Output of a DFT surrogate for materials that may not exist (not calculations)

ML-r2SCAN meta-GGA run on Sc₄Pt₅Zn(1 1 0) slab (No. 123) finished: surface energy = 1.29 J/m2
ML-r2SCAN meta-GGA run on Ta3As2 (P4/mbm), (100) surface finished: surface energy = 1.35 J/m2